Estimates for ideal, clean interfaces

R-3m Pt3Te4(0001) on Fm-3m Cs2TeCl6(110); estimated r2SCAN+rVV10 (remark: this method failed a lab check: work of separation); work of separation per unit area 0.18 J m-2
Fd-3m YIr2(110) deposited on P2_1/c Pd7Se2(001); estimated r2SCAN+rVV10; work of separation per unit area 3.37 J m-2
P6/mmm YGa2(10-11) deposited on Fm-3m InTe(111); estimated r2SCAN+rVV10; work of separation per unit area 1.16 J m-2
Fm-3m TiC(100) deposited on Fm-3m CaF2(110); estimated r2SCAN+rVV10 (remark: this method failed a lab check: work of separation); work of separation per unit area 0.64 J m-2